Rough figures, taken from calculations and perturbed at random

| Compound | Space group | System | Method | Remark | Result |
|---|---|---|---|---|---|
| ZrO2 | P21/c | Pt migration by the interstitial mechanism, monoclinic, charge +2 | approximate r2SCAN | - | diffusion barrier (along [1 0 1]) 3.45 eV |
| α-Al2O3 | - | La substituting for Al and a vacancy left by a missing Al atom on neighbouring sites | approximate HSE06 | La_Al–v_Al(-3) may not be converged; La_Al–v_Al can rearrange into a lower defect | position of the -1/-3 level above the VBM 2.75 eV |
| wurtzite AlN | - | O_N-Ti_Al pair | approximate HSE06 | - | defect-pair binding energy for O_N(+1) + Ti_Al(+1) → O_N–Ti_Al(+2) -1.01 eV |
| baddeleyite-type HfO2 | - | nearest-neighbour pair of one Ca atom in place of a host Hf atom and Cu at an interstitial site | approximate HSE06 | - | location of ε(0/-1) above the valence band edge 2.65 eV |
| hafnon, HfSiO4 | - | La_Hf substitution next to Ti at a Hf site | approximate HSE06 | - | transition level above valence band (-2/-3) 6.62 eV |
| c-Si | - | P_Si substitutional defect with a single Sb atom replacing Si as its nearest neighbour | approximate HSE06 | - | defect-pair binding energy for P_Si(+1) + Sb_Si(+1) → P_Si–Sb_Si(+2) -0.18 eV |
| α-quartz SiO2 | P3221 | Al-on-Si substitution immediately neighbouring an empty O lattice site | approximate HSE06 | - | neutral-state association energy 1.89 eV |
| Si2N2O | Cmc21 | nearest-neighbour pair of N occupying one O site and Al at a site normally held by Si | approximate HSE06 | - | location of ε(0/-1) above the valence band edge 1.58 eV |
| zinc-blende GaAs | F-43m | substitutional As on the Ga sublattice next to Ga in place of one As atom | approximate HSE06 | - | charge transition level (+1/0) below the conduction band minimum 1.12 eV |
| 4H-SiC | - | complex of a silicon atom occupying a carbon site and titanium substituting for silicon | approximate HSE06 | - | binding energy (positive if they attract) (Si_C(+1) + Ti_Si(0) + 2 h⁺ → Si_C–Ti_Si(+3)) 1.49 eV |
| InGaZnO4 | P2/m | vacant Ga site, an ordered alloy | approximate HSE06 | the host may rearrange around v_Ga(0); v_Ga can rearrange into a lower defect | (0/-3) level measured from the valence band maximum 1.72 eV |
| beta-Ga2O3 | - | Be on Ga's site next to C on O's site | approximate HSE06 | - | -1/-2 thermodynamic level (from VBM) 4.23 eV |
| wurtzite GaN | P63mc | H_i defect as a nearest neighbour of the Cd-on-Ga substitution | approximate HSE06 | - | complex binding energy with E_F at the valence band's top 0.82 eV |
| argutite (GeO2) | - | Ga on the Ge sublattice with substitutional As on the Ge site as its nearest neighbour | approximate HSE06 | - | binding energy when E_F lies at the conduction band's bottom 0.14 eV |